Approximate values from a learned model for materials that may not exist (not simulated directly)

Task: estimate the ML-r²SCAN result for TiCr2Si4 in P3.
Answer: theoretical density 4.80 g/cc